largely disordered HfNi in contact with amorphous Al₂O₃, with 4.5 O/nm² at the interface by ML-DFT-r2SCAN (remark: a learned potential made the glass; this method failed a lab check) => effective gate work function φ_m,eff 3.7 eV
crystalline TaZr in contact with amorphous ZrO₂ by ML-DFT-r2SCAN (remark: a learned potential made the glass; this method failed a lab check) => effective gate work function φ_m,eff 3.7 eV
largely disordered Ru3Mg on amorphous ZrO2 with 4.5 O/nm² between them by ML-DFT-r2SCAN (remark: a learned potential made the glass; this method failed a lab check) => effective gate work function φ_m,eff 4.3 eV
largely disordered Al₃Ir in contact with amorphous Al₂O₃ by ML-DFT-r2SCAN (remark: a learned potential made the glass; this method failed a lab check) => effective gate work function φ_m,eff 3.6 eV
Ca₃Au in contact with amorphous HfO₂ by ML-DFT-r2SCAN (remark: a learned potential made the glass; this method failed a lab check) => effective gate work function φ_m,eff 3.3 eV
CaTc in contact with amorphous Al₂O₃ by ML-DFT-r2SCAN (remark: a learned potential made the glass; this method failed a lab check) => effective gate work function φ_m,eff 3.3 eV
CdLu in contact with amorphous ZrO₂ by ML-DFT-r2SCAN (remark: a learned potential made the glass; this method failed a lab check) => effective gate work function φ_m,eff 3.6 eV
crystalline NbW in contact with amorphous ZrO₂ by ML-DFT-r2SCAN (remark: a learned potential made the glass; this method failed a lab check) => effective gate work function φ_m,eff 3.8 eV
MnTi in contact with amorphous HfO₂ by ML-DFT-r2SCAN (remark: a learned potential made the glass; this method failed a lab check) => effective gate work function φ_m,eff 3.6 eV
crystalline TiWC₂ in contact with amorphous ZrO₂, with 4.5 O/nm² at the interface by ML-DFT-r2SCAN (remark: a learned potential made the glass; this method failed a lab check) => effective gate work function φ_m,eff 3.9 eV
Ti₃Nb in contact with amorphous HfSiO₄, with 4.5 O/nm² at the interface by ML-DFT-r2SCAN (remark: a learned potential made the glass; this method failed a lab check) => effective gate work function φ_m,eff 4.1 eV
crystalline HfYC₂ in contact with amorphous HfO₂ by ML-DFT-r2SCAN (remark: a learned potential made the glass; this method failed a lab check) => effective gate work function φ_m,eff 3.5 eV
Fe₃Sb in contact with amorphous Al₂O₃ by ML-DFT-r2SCAN (remark: a learned potential made the glass; this method failed a lab check) => effective gate work function φ_m,eff 4.6 eV
Si₃Ni in contact with amorphous HfO₂ by ML-DFT-r2SCAN (remark: a learned potential made the glass; this method failed a lab check) => effective gate work function φ_m,eff 3.7 eV
Ni₃Mn in contact with amorphous ZrO₂ by ML-DFT-r2SCAN (remark: a learned potential made the glass; this method failed a lab check) => effective gate work function φ_m,eff 4.3 eV
crystalline Zr₃HfN₄ in contact with amorphous Al₂O₃ by ML-DFT-r2SCAN (remark: a learned potential made the glass; this method failed a lab check) => effective gate work function φ_m,eff 4.0 eV